# A fitted model's guesses for materials that may not exist (not simulated directly)

[ML-HSE06] tetragonal Y6PuO12 [P-4, tetragonal]: estimated bandgap energy = 2.58 eV